# Machine-learning estimates for known or invented materials (not calculations)

Q: What does ML-r²SCAN+rVV10 with HSE06 band edges give for the point defect Mg_In in InSb (F4̄3m, no. 216) (remark: further charges may be stable)?
A: The (0/−1) level's depth below the conduction band minimum is 0.33 eV.

Task: estimate the ML-r2SCAN result for Sn₂IrRuSr (P4/nmm, no. 129).
Answer: real part of the dielectric function at 633 nm -5.8

Q: What does ML-r2SCAN give for Sn₈CuY₄ (Pmm2, no. 25)?
A: The R at λ = 650 nm is 57.2 %.

Task: estimate the ML-r²SCAN+rVV10 result for Tm₄Sb₂AsP (P2/m, no. 10).
Answer: v_t 2.50 km s⁻¹

Q: What does ML-r²SCAN+rVV10 give for Ba₄P₂O (I4/mmm, no. 139)?
A: The in-plane (ab) electron effective mass is 0.217 m_0.

Task: estimate the ML-r2SCAN result for Zn₂La₂Se₅ (Pnma, no. 62).
Answer: elastic tensor component C12 44 GPa

Q: What does ML-r2SCAN give for Zn₄AsPCl₂ (I4̄, no. 82)?
A: The band gap E_g neglecting spin-orbit coupling (r2SCAN) is 2.10 eV.

Q: What does ML-r2SCAN give for InAg6Al6 (Immm)?
A: The volume-normalized absorption cross section of a small nanosphere in water (400–700 nm) is 9.4 μm²/μm³.